Surrogate-model predictions

Calculations on the Al-on-Hf substitution directly beside Nb occupying one Hf site in polar orthorhombic HfO2 with surrogate HSE06 (remark: shallow levels aren't counted) yield a transition level for -1/-2 relative to the VBM of 4.69 eV.
With ML-HSE06, we obtain for a single Y atom replacing W directly beside one Cl atom in place of a host S atom in 2H-WS2 (P63/mmc) (remark: shallow levels aren't counted) a transition level above valence band (0/-1) of 0.28 eV.
Calculations on the Y_Al-Na_i complex in α-Al2O3 with surrogate HSE06 (remark: shallow levels aren't counted) yield a +1/-1 level, VBM-referenced of 7.31 eV.
With ML-predicted HSE06, we obtain for Mn on Ge's site next to interstitial F in SiGe, ordered as zinc blende (the real alloy is random) (remark: shallow levels aren't counted) a ε(+1/0) above the valence band maximum of 0.27 eV.
With ML-predicted HSE06, we obtain for the first-neighbour pair formed by one Ga atom in place of a host Si atom and one Ag atom in place of a host Si atom in alpha-quartz SiO2 (P3221) (remark: shallow levels aren't counted) a +1/0 ionization level above the VBM of 0.5 eV.
Calculations on the As_O-V_Mg complex in periclase (MgO) with ML-predicted HSE06 (remark: shallow levels aren't counted) yield a transition level above valence band (-1/-2) of 3.52 eV.
With ML-predicted HSE06, we obtain for Nb on In's site next to W on In's site in bixbyite In2O3 (Ia-3) (remark: shallow levels aren't counted) a ε(+5/+4) above the valence band maximum of 2.04 eV.
Calculations on a single In atom replacing Si and one Be atom in place of a host Si atom side by side in β-Si3N4 (P63/m) with surrogate HSE06 (remark: shallow levels aren't counted) yield a +1/0 thermodynamic level (from VBM) of 0.1 eV.
Calculations on O on As's site next to Sr on Ga's site in zinc-blende GaAs with ML-HSE06 (remark: shallow levels aren't counted) yield a 0/-2 thermodynamic level (from VBM) of 1.26 eV.
Calculations on As on Ga's site next to S on O's site in crystalline InGaZnO4, with Ga and Zn ordered in rows with ML-HSE06 (remark: shallow levels aren't counted) yield a +4/+2 ionization level above the VBM of 0.41 eV.
Calculations on the nearest-neighbour configuration of substitutional Bi on the Ge site and the Pd-on-Ge substitution in diamond-cubic Ge (Fd-3m) with ML-predicted HSE06 (remark: shallow levels aren't counted) yield a thermodynamic 0/-1 level above the valence band of 0.37 eV.
With ML-estimated HSE06, we obtain for the first-neighbour pair formed by one Mg atom in place of a host Ga atom and Zn occupying one Ga site in zinc-blende GaSb (remark: shallow levels aren't counted) a -1/-2 charge-state transition energy above the VBM of 0.18 eV.